ML-r2SCAN predicts that Al2 As3 Ga1 (I-4m2) has a theoretical density of 4.21 g cm⁻³.

ML-r2SCAN gives Ni13 Pd6 W1 (I4/m) a theoretical density of 10.9 g cm⁻³.

ML-r2SCAN gives Al4 Co2 Cu1 Ir4 Ni1 Sc4 (I4mm) a theoretical density of 9.3 g cm⁻³.

ML-r²SCAN+rVV10 gives Sn1 Th1 (P-3m1) a theoretical density of 9.1 g cm⁻³.